Estimates, from a fitted model

For each compound: ML-estimated work function [eV]; ML-estimated linear coefficient of thermal expansion [10⁻⁶/K]
NbSe, 4.39 10
I$_3$Se$_{1.8}$S$_{0.2}$, 4.96 35
Ni$_{0.05}$Zr$_{0.95}$C$_{0.91}$, 3.65 7.2
Co$_{0.95}$Eu$_{0.05}$Se$_2$ (#205), 5.12 13
TlBi0.9Sb0.1Te2, 4.77 19
CuCSN$_{0.9}$As$_{0.1}$ (#160), 5.09 13
Rb$_2$Pt$_3$Rh, 2.31 17
Na7Ge2, 2.52 40
Fe$_2$PtSe$_3$, 5.07 13
Bi0.99Al0.01, 4.27 14
Si$_2$Ag, 4.71 11